Properties predicted by machine learning for possibly hypothetical materials

- (010) CdSiAs₂ surface (space group Pna2₁): ML-r2SCAN+rVV10 VBM depth below vacuum 5.39 eV
- crystalline Hf3ScN4 on amorphous HfO2 with 7 O/nm² between them: ML-DFT (r2SCAN) (remark: a learned potential made the glass) work of separation W_sep without relaxation 5.21 J m⁻²
- La (space group Im-3m), dilute S solute: ML-DFT (r2SCAN) dissolution energy from the elemental solute -2.83 eV
- InₓAl₁₋ₓAs (x = 0.25)/InₓAl₁₋ₓP (x = 0.125) interface (substrate: AlAs₀.₆₈₇₅P₀.₃₁₂₅(001)): ML-HSE06+SOC (remark: this method failed a lab check) conduction band offset ΔEc (positive if lower in In₀.₂₅Al₀.₇₅As) -0.28 eV
- NaLa₃YAg₃Te₈ (space group P2/m): ML-r2SCAN+rVV10 hole mass 0.57 m_0
- CaHfNi₂Sb₂ (space group P4̄m2), antimony vacancy defect (Vac(Sb)): ML-DD-RSH-CAM (remark: further charges may be stable) acceptor level (0/-) above Ev 0.36 eV
- (101̄4) ScAl₇O₁₂ surface (space group R3c): ML-DFT (r2SCAN) VBM depth below vacuum 6.58 eV
- amorphous SiO₂–TiO₂–Al₂O₃–MgO (82.5 mol% SiO₂, 8.2 mol% TiO₂, 3.1 mol% Al₂O₃, 6.2 mol% MgO): ML-hybrid DFT (HSE06) (remark: a learned potential made the glass) estimated electronic gap counting tail states 4.72 eV
- N₂H₆P₂Se₆ (space group R3): ML-r2SCAN+rVV10 hole mass 1.98 m_0
- CoBO₃ (space group C2/c): ML-DFT (r2SCAN) estimated band-gap energy 1.38 eV
- amorphous Al₂O₃–CaO–SiO₂ (61.3 mol% Al₂O₃, 22.6 mol% CaO, 16.1 mol% SiO₂): ML-DFT (r2SCAN) (remark: a learned potential made the glass) DC dielectric constant 8.5
- YSrAs₂ (space group R3m): ML-hybrid DFT (HSE06) estimated band-gap energy 0.00 eV